# Learned estimates of DFT results

Compound & Theory & Remark & Work of separation [J/m²] \\
\hline
R-3m NaRhO2(10-14) deposited on I4/mmm OsAl2(001) & ML-r2SCAN+rVV10 & this method failed a lab check & 2.98 \\
C2/c Y2SiO5(10-1) deposited on Pmn21 Ag3PS4(100) & ML-r2SCAN+rVV10 & this method failed a lab check & 0.65 \\
P-3m1 TiTe2(0001) deposited on I-42d CuGaS2(101) & ML-r2SCAN+rVV10 & this method failed a lab check & 0.27 \\
Pm-3m CsBr(110) on Fd-3m ZrW2(110) & ML-r2SCAN+rVV10 & this method failed a lab check & 0.86 \\
Pnma Co2Si(101) on Fd-3m La2Hf2O7(110) & ML-r2SCAN+rVV10 & this method failed a lab check & 1.08 \\
Pnma NdGaO3(110) deposited on Pnma PdGe(101) & ML-r2SCAN+rVV10 & this method failed a lab check & 1.37 \\
Fm-3m TiN(100) deposited on Cmcm HfGe2(021) & ML-r2SCAN+rVV10 & this method failed a lab check & 1.16 \\
F-43m InP(100) deposited on I41/a BaWO4(001) & ML-r2SCAN+rVV10 & this method failed a lab check & 0.74 \\
F-43m SiGe(110) deposited on C2/m SrBi2O4(100) & ML-r2SCAN+rVV10 & this method failed a lab check & 0.67 \\
Pbcm CaNb2O4(100) deposited on Pnma YCuS2(100) & ML-r2SCAN+rVV10 & this method failed a lab check & 0.90 \\
Fm-3m Pt(111) on Fm-3m Au(100) & ML-r2SCAN+rVV10 & this method failed a lab check & 3.16 \\
Im-3m Fe(100) deposited on P-4m2 AlInAs2(100) [zincblende (110)] & ML-r2SCAN+rVV10 & this method failed a lab check & 2.06 \\